Properties predicted by machine learning for known or invented materials (not first-principles results)

Compound  Symmetry  Theory  Debye temp. [K]
Hf2Zr2Zn  Pnma  ML-r²SCAN  260
Sc6InZn2  Immm  ML-r²SCAN  362
TlBa2(OH)7  C2/c  ML-r²SCAN  268
Sc2TaNbGe2  P-4m2  ML-r²SCAN  330